A machine-learned model estimated all of the following values to approximate the stated functional; they are not calculations or measurements. Some random noise has been added.

Applied to an interstitial scandium atom at the plane of contact between ZrSi (FeB type) and Ge (001) (remark: an idealized interface), ML-estimated r²SCAN gives the segregation energy as about -2.1 eV.
If ML-estimated r²SCAN is used for zinc substituting for Si in the interfacial region of Sn/Si (110) (remark: an idealized interface), the resulting interfacial segregation energy is -1.44 eV.
Q: What is the ML-estimated r²SCAN solute segregation energy (energy with the dopant at its preferred interface site less that with it in the semiconductor) for interstitial titanium located at the Si (001)/Hf5Ge3 boundary (remark: an idealized interface)? A: -2.2 eV.
The short answer is that the ML-estimated r²SCAN interface segregation energy (lowest-energy interface site minus semiconductor bulk site) for magnesium on the Si sublattice at the interface of Si (110) with an overlayer of PdGa5 (relaxed from COD 1522867) (remark: an idealized interface) is -2.5 eV.
The interface segregation energy for an interstitial boron atom located at the Si (001)/Hf boundary (remark: an idealized interface), according to ML-estimated r²SCAN, is -4.62 eV.
For the Tl/Ge (111) interface with the scandium interstitial (remark: an idealized interface), ML-estimated r²SCAN gives the best-site segregation energy as about -1.43 eV.
We consider an extra sodium atom between lattice sites at the Nb5Si3/Ge (001) interface (remark: an idealized interface), for which the ML-estimated r²SCAN interfacial segregation energy is -1.0 eV.
ML-estimated r²SCAN puts the solute segregation energy (energy with the dopant at its preferred interface site less that with it in the semiconductor) for an extra molybdenum atom between lattice sites located at the SiGe (001)/Os boundary (remark: an idealized interface) at -2.5 eV.
For the NiGe (MnP type)/Si (110) heterointerface hosting the Pt_i defect (remark: an idealized interface), the segregation energy (final minus initial energy as the dopant leaves the semiconductor interior for the best interface site) at the ML-estimated r²SCAN level of theory is -1.92 eV.
Going by ML-estimated r²SCAN, the segregation energy per dopant atom for the V4As3 (relaxed from COD 1527137)/Si (111) heterointerface hosting one vanadium atom in an interstitial position (remark: an idealized interface) should be -1.8 eV.
